Estimated by a model fitted to DFT

3C-silicon carbide, sulfur-boron pair (S_C–B_C) by surrogate HSE06 => pair binding energy ((B_C-S_C) (q = +1) formed from B_C (q = -1) + S_C (q = +2), isolated defects minus complex) 0.95 eV
m-hafnium oxide, lithium-carbon pair (Li_Hf–C_O) by ML-estimated HSE06 => pair binding energy ((C_O-Li_Hf) (q = -2) formed from C_O (q = +1) + Li_Hf (q = -3), isolated defects minus complex) 1.74 eV
gallium nitride, nickel-gallium pair (Ni_i–Ga_i) by ML-HSE06 => pair binding energy ((Ga_i-Ni_i) (q = +3) formed from Ga_i (q = +3) + Ni_i (q = 0), isolated defects minus complex) 0.51 eV